Output of a DFT surrogate for possibly hypothetical materials:

rhombohedral Hf2ZrC2 [R-3m, #166], (01-15) facet
functional: ML-DFT-r2SCAN
H2O adsorption energy using the regularized-restored SCAN (r²SCAN) functional: -1.4 eV

tetragonal SnGaAgSiP4 [I-4, #82]
functional: ML-r2SCAN+rVV10
formation energy from the elements: -0.2 eV/atom

amorphous Hf56Y30Ti14 oxide
functional: ML-r2SCAN+rVV10
remark: a learned potential made the glass
mass density: 7.5 g/cm^3

W dissolved in Pt at 900 K
functional: ML-DFT-r2SCAN
ΔG_seg at grain boundaries: 0.0 eV

amorphous Sn50Al31Ta19 oxide
functional: ML-DFT-r2SCAN
remark: a learned potential made the glass
low-frequency dielectric constant: 14

Re(0001) on Mg2SiO4(100) (olivine structure)
functional: ML-r2SCAN+rVV10 with HSE06 band edges
φ_Bn: 3.2 eV

monoclinic Bi6IrRh [C2/m, #12]
functional: ML-r2SCAN+rVV10
plasma energy ħω_p: 0.9 eV

Sr5Ag5Cl8F12 [P-1]
functional: ML-DFT-r2SCAN
average electron effective mass: 13 m_e

Ca3MgO4 [P4/mmm]
functional: ML-DFT-r2SCAN
modulus of elasticity in shear: 86 GPa

6H-SiC(0001)/LaSe interface
functional: ML-DFT-r2SCAN
specific interfacial energy: 2.1 J m⁻²

Ag(100)/BaAu2O4(110) stack
functional: ML-r2SCAN+rVV10 with HSE06 band edges
remark: this method failed a lab check
φ_Bn: 1.3 eV

monoclinic SnGa4Se7 [Pc, #7]
functional: ML-r2SCAN+rVV10
effective mass of holes: 1.9 m_e

trigonal MgLiSbCl6 [P312, #149]
functional: ML-r2SCAN+rVV10
effective mass of holes: 2.0 m_e

PbS(100)/CaCd2Sb2(0001) heterojunction
functional: ML-r2SCAN+rVV10 with HSE06 band edges
VBO (PbS − CaCd2Sb2): -0.8 eV

monoclinic WCa3Li10O11 [Pc, #7]
functional: ML-DFT-HSE06
optical permittivity ε_opt: 3.2

In0.1875Al0.0625Ga0.75As/GaAs, (001) orientation, at the in-plane lattice constant of Al0.5Ga0.5As0.75Sb0.25
functional: ML-HSE06 + spin-orbit coupling
remark: this method failed a lab check
CBO (GaAs − In0.1875Al0.0625Ga0.75As): 0.1 eV

monoclinic GeSe2 (germanium diselenide) [P2_1/c, #14], (001) facet
functional: ML-r2SCAN+rVV10
IP: 6.1 eV

CaGaTaO5 [C2/c]
functional: ML-DFT-HSE06
optical permittivity ε_opt: 3.7

monoclinic NbLaBa2O6 [C2/m, #12], Ba and La on each other's sites, charge: 0
functional: ML-DFT-r2SCAN
total energy change on exchanging the positions of two nearby atoms: 1.6 eV

monoclinic BiVO4(010)/Th3Sb4(110) heterojunction
functional: ML-r2SCAN+rVV10 with HSE06 band edges
VBO (BiVO4 − Th3Sb4): -2.7 eV

tetragonal HfLuSmCl7F3 [P4mm, #99]
functional: ML-DFT-r2SCAN
formation energy from the elements: -3.0 eV/atom

tetragonal SnIn2MgAs4 [I-42m, #121]
functional: ML-r2SCAN+rVV10
isotopically pure average lattice thermal conductivity at room temperature (r2SCAN, BTE): 13 W/m-K

monoclinic V7Sc7Si10Ge [C2/c, #15]
functional: ML-r2SCAN+rVV10
formation energy from the elements: -0.8 eV/atom

monoclinic CuLa2KSe4 [Cm, #8], (110) facet, from the bulk band edges
functional: ML-r2SCAN+rVV10
IP: 4.5 eV